Estimates from a network trained on simulations for real and hypothetical materials

compound; theory; remark; result
bilayer LiAlP2Se6; ML-r2SCAN+rVV10; this method failed a lab check; work of separation 0.239 J/m²
Ni36Pt50Zr14 glass; ML-DFT-r2SCAN; "a learned potential made the glass; the modulus is about 15% above a fully relaxed glass's"; Young's modulus 123 GPa